# Neural-network predictions for possibly hypothetical materials

At the ML-r2SCAN level, Pr2OSe2 in P2_1/c shows a B0 of 73 GPa.
At the ML-HSE06 level, Pt3TiScY3O14 in C2/m shows a high-frequency relative permittivity of 5.24.